Surrogate-model predictions

[surrogate HSE] wurtzite GaN [P63mc], Br on N's site next to a vacancy of Ga: binding energy (positive if they attract) (Br_N(+2) + v_Ga(-1) → Br_N–v_Ga(+1)) = 3.6 eV